Compound, Method, Remark, Result
C2/m BiS2(10-1) on P63/mmc WSe2(0001), ML-r2SCAN+rVV10 with HSE06 band edges, -, valence-band edge of BiS2 above that of WSe2 -0.5 eV
monoclinic Ta2O5(100) grown on monoclinic ZnSiO3(100), ML-r2SCAN+rVV10 with HSE06 band edges, -, valence-band edge of Ta2O5 above that of ZnSiO3 0.1 eV
rhombohedral KSmS2(10-14) grown on orthorhombic FeSe2(001), ML-r2SCAN+rVV10 with HSE06 band edges, 4f levels left out, valence-band edge of KSmS2 above that of FeSe2 -1.1 eV
orthorhombic AgCu2PS4(110) grown on tetragonal PbBrF(001), ML-r2SCAN+rVV10 with HSE06 band edges, -, valence-band edge of AgCu2PS4 above that of PbBrF 2.0 eV
C2/c Y2SiO5(11-1) on Pn-3m Ag2O(110), ML-r2SCAN+rVV10 with HSE06 band edges, -, valence-band edge of Y2SiO5 above that of Ag2O -1.6 eV
"P4mm PbTiO3(100) on I4/mmm La2O2Te(101), fit 2", ML-r2SCAN+rVV10 with HSE06 band edges, -, valence-band edge of PbTiO3 above that of La2O2Te -1.5 eV
R-3m RbLaSe2(0001) on I4/mmm Sr2TiO4(001), ML-r2SCAN+rVV10 with HSE06 band edges, -, valence-band edge of RbLaSe2 above that of Sr2TiO4 2.0 eV
cubic CsPbBr3(100) grown on tetragonal ZrO2(101), ML-r2SCAN+rVV10 with HSE06 band edges, -, valence-band edge of CsPbBr3 above that of ZrO2 3.0 eV
Fm-3m CaO(100) on I4/mmm Ba4Sb2O(001), ML-r2SCAN+rVV10 with HSE06 band edges, -, valence-band edge of CaO above that of Ba4Sb2O -2.6 eV
P4mm PbTiO3(210) on Cmcm Ta3N5(001), ML-r2SCAN+rVV10 with HSE06 band edges, -, valence-band edge of PbTiO3 above that of Ta3N5 -0.5 eV
TiO2(110) (P42/mnm) grown on hexagonal MoTe2(0001), ML-r2SCAN+rVV10 with HSE06 band edges, -, valence-band edge of TiO2 above that of MoTe2 -2.6 eV
Immm CsS(011) on P-3m1 BaMg2Sb2(0001), ML-r2SCAN+rVV10 with HSE06 band edges, -, valence-band edge of CsS above that of BaMg2Sb2 -1.1 eV